Surrogate-model predictions

[ML-estimated r2SCAN+rVV10] Fddd TiSi2(010) on Pmc21 ScAlN2(010) [wurtzite (10-10)] (remark: this method failed a lab check: work of separation): work per unit area to separate the interface into two free surfaces = 2 J/m2
[ML-estimated r2SCAN+rVV10] Fm-3m CoSi2(110)/Fm-3m Pb(110) interface: work per unit area to separate the interface into two free surfaces = 1.7 J/m2